{"compound": "O9H13NaN4S4", "space_group": "P-1", "method": "ML-r2SCAN+rVV10", "crystallographic density Dx [g/cc]": 1.93}
{"compound": "ScNiGa", "space_group": "Pnma, No. 62", "method": "ML-DFT-r2SCAN", "crystallographic density Dx [g/cc]": 6.14}